Estimated by a model fitted to DFT

Q: What does ML-DFT-HSE06 give for Sc on Al's site next to interstitial Cu in α-Al2O3 (R-3c) (remark: shallow levels aren't counted)?
A: The (−/+) CTL above the VBM is 6.77 eV.

Task: estimate the estimated DFT-HSE06 result for interstitial C next to interstitial Cu in diamond cubic Si (Fd-3m).
Answer: pair binding energy ((C_i-Cu_i)[−] from C_i[−] + Cu_i[0], positive if bound) 1.61 eV

Q: What does ML-predicted DFT-HSE06 give for Ag migration by the interstitial mechanism in HfO2 (P21/c) (monoclinic, charge 0)?
A: The migration barrier is 2.14 eV.

Task: estimate the estimated DFT-HSE06 result for a Cu–S defect pair (Cu_i–S_C) in cubic diamond (carbon) (remark: shallow levels aren't counted).
Answer: (2+/3+) CTL above the VBM 0.48 eV

Task: estimate the ML-DFT-r2SCAN result for vacancy-assisted diffusion of substitutional Cr on C sites in SiC (carborundum) (F-43m) (3C, charge state -1).
Answer: migration barrier 4.83 eV

Q: What does ML-DFT-HSE06 give for Ba on Zr's site next to interstitial Co in monoclinic ZrO2 (P21/c)?
A: The pair binding energy (neutral pair from neutral constituents, positive if bound) is 4.65 eV.

Q: What does ML-DFT-HSE06 give for a Cr–vacancy defect pair (Cr_i–V_N) in GaN (gallium mononitride) (remark: shallow levels aren't counted)?
A: The (0/+) CTL above the VBM is 2.51 eV.